A fitted model's guesses for possibly hypothetical materials (not calculations).

With ML-DD-r2SCANH with spin-orbit coupling, we obtain for monoclinic LaSb$_{3}$Se$_{6}$ (P2$_{1}$/m) an excess of the least direct gap over the band gap by DD-r2SCANH of 0.051 eV. Calculations on monoclinic Sn$_{4}$P$_{2}$F$_{12}$ (P2$_{1}$/c) with ML-DD-r2SCANH yield an excess of the least direct gap over the band gap by DD-r2SCANH of 0.078 eV. With ML-DD-r2SCANH with spin-orbit coupling, we obtain for hexagonal Ca$_{15}$PoS$_{14}$ (P6$_{3}$/mmc) an excess of the least direct gap over the band gap by DD-r2SCANH of 0.051 eV. With ML-DD-r2SCANH with spin-orbit coupling, we obtain for YHgGaS4 (Imma) an excess of the least direct gap over the band gap by DD-r2SCANH of 0.004 eV. Calculations on tetragonal Sr$_{29}$La$_{2}$O$_{32}$ (I4/mmm) with ML-DD-r2SCANH with spin-orbit coupling yield an excess of the least direct gap over the band gap by DD-r2SCANH of 0.006 eV. With ML-DD-r2SCANH, we obtain for PrHgW2O8 (Cc) (remark: 4f levels left out) an excess of the least direct gap over the band gap by DD-r2SCANH of 0.104 eV. With ML-DD-r2SCANH with spin-orbit coupling, we obtain for rhombohedral LiY$_{2}$NaSe$_{4}$ (R3m) an excess of the least direct gap over the band gap by DD-r2SCANH of 0.774 eV. Calculations on BiPdSbO6 (P-31c) with ML-DD-r2SCANH with spin-orbit coupling yield an excess of the least direct gap over the band gap by DD-r2SCANH of 0.071 eV. Calculations on monoclinic La$_{4}$SbO$_{4}$Br (C2/m) with ML-DD-r2SCANH with spin-orbit coupling yield an excess of the least direct gap over the band gap by DD-r2SCANH of 0.053 eV. With ML-DD-r2SCANH with spin-orbit coupling, we obtain for orthorhombic HgMn$_{3}$Te$_{4}$ (Pmn2$_{1}$) an excess of the least direct gap over the band gap by DD-r2SCANH of 0.029 eV. With ML-DD-r2SCANH with spin-orbit coupling, we obtain for monoclinic Cs$_{4}$Ba$_{3}$Ta$_{2}$Bi$_{2}$Sb$_{2}$Se$_{17}$ (C2/c) an excess of the least direct gap over the band gap by DD-r2SCANH of 0.043 eV. With ML-DD-r2SCANH with spin-orbit coupling, we obtain for monoclinic SSe$_{2}$ (C2/m) an excess of the least direct gap over the band gap by DD-r2SCANH of 0.219 eV. With ML-DD-r2SCANH with spin-orbit coupling, we obtain for orthorhombic Ba$_{4}$SbPO (Pca2$_{1}$) an excess of the least direct gap over the band gap by DD-r2SCANH of 0.009 eV. With ML-DD-r2SCANH with spin-orbit coupling, we obtain for tetragonal AgHg$_{2}$AlS$_{4}$ (I$\bar{4}$2m) an excess of the least direct gap over the band gap by DD-r2SCANH of 0.008 eV. Calculations on monoclinic FeGaTi$_{2}$O$_{6}$ (C2/m) with ML-DD-r2SCANH with spin-orbit coupling yield an excess of the least direct gap over the band gap by DD-r2SCANH of 0.069 eV. Calculations on triclinic Li$_{3}$Ca$_{4}$ZrV$_{3}$O$_{15}$ (P1) with ML-DD-r2SCANH with spin-orbit coupling yield an excess of the least direct gap over the band gap by DD-r2SCANH of 0.026 eV. Calculations on AlBeY2BO7 (P21) with ML-DD-r2SCANH with spin-orbit coupling yield an excess of the least direct gap over the band gap by DD-r2SCANH of 0.062 eV. Calculations on Sr8P5I (R-3m) with ML-DD-r2SCANH with spin-orbit coupling yield an excess of the least direct gap over the band gap by DD-r2SCANH of 0.009 eV. With ML-DD-r2SCANH with spin-orbit coupling, we obtain for hexagonal Ba$_{21}$Na$_{21}$La$_{7}$AlAs$_{29}$ (P6$_{3}$mc) an excess of the least direct gap over the band gap by DD-r2SCANH of 0.012 eV. With ML-DD-r2SCANH with spin-orbit coupling, we obtain for monoclinic MgTa$_{2}$Nb$_{2}$P$_{4}$O$_{21}$ (C2/m) an excess of the least direct gap over the band gap by DD-r2SCANH of 0.020 eV. With ML-DD-r2SCANH with spin-orbit coupling, we obtain for tetragonal Cu$_{2}$Si$_{2}$S$_{5}$ (I4/mmm) an excess of the least direct gap over the band gap by DD-r2SCANH of 0.027 eV. With ML-DD-r2SCANH with spin-orbit coupling, we obtain for orthorhombic BaGaO(BO$_{3}$) (Ccc2) an excess of the least direct gap over the band gap by DD-r2SCANH of 0.071 eV. With ML-DD-r2SCANH with spin-orbit coupling, we obtain for orthorhombic NaGe$_{3}$As$_{3}$ (Pnma) an excess of the least direct gap over the band gap by DD-r2SCANH of 0.110 eV. With ML-DD-r2SCANH with spin-orbit coupling, we obtain for RbPaSe3 (Pm-3m) an excess of the least direct gap over the band gap by DD-r2SCANH of 0.008 eV. Calculations on triclinic Sc$_{4}$SbO$_{4}$I (P$\bar{1}$) with ML-DD-r2SCANH with spin-orbit coupling yield an excess of the least direct gap over the band gap by DD-r2SCANH of 0.345 eV. With ML-DD-r2SCANH with spin-orbit coupling, we obtain for cubic Hg$_{2}$Sb$_{2}$O$_{7}$ (Fd$\bar{3}$m) an excess of the least direct gap over the band gap by DD-r2SCANH of 0.142 eV. Calculations on tetragonal AgZnHgSiS$_{4}$ (I$\bar{4}$) with ML-DD-r2SCANH with spin-orbit coupling yield an excess of the least direct gap over the band gap by DD-r2SCANH of 0.266 eV. With ML-DD-r2SCANH with spin-orbit coupling, we obtain for monoclinic HoSb$_{3}$Se$_{6}$ (P2) (remark: 4f levels left out) an excess of the least direct gap over the band gap by DD-r2SCANH of 0.114 eV. Calculations on orthorhombic SrCa$_{3}$P$_{8}$O$_{24}$ (Cmcm) with ML-DD-r2SCANH with spin-orbit coupling yield an excess of the least direct gap over the band gap by DD-r2SCANH of 0.002 eV. With ML-DD-r2SCANH with spin-orbit coupling, we obtain for TlBa4SbO8 (Cmmm) an excess of the least direct gap over the band gap by DD-r2SCANH of 0.304 eV. Calculations on orthorhombic ZnRuF$_{7}$ (Imma) with ML-DD-r2SCANH with spin-orbit coupling yield an excess of the least direct gap over the band gap by DD-r2SCANH of 0.000 eV. With ML-DD-r2SCANH with spin-orbit coupling, we obtain for monoclinic Ag$_{2}$SbPSe$_{4}$ (C2) an excess of the least direct gap over the band gap by DD-r2SCANH of 0.341 eV.